Approximate values from a learned model for real and hypothetical materials.

Compound; Space group; System; Functional; Activation energy for migration [eV]
Ni₂TiO₄ (nickel orthotitanate); P4₃22; nickel vacancy migration, ion charge: 2, path: the easiest; ML-HSE06 on a learned potential's paths; 0.72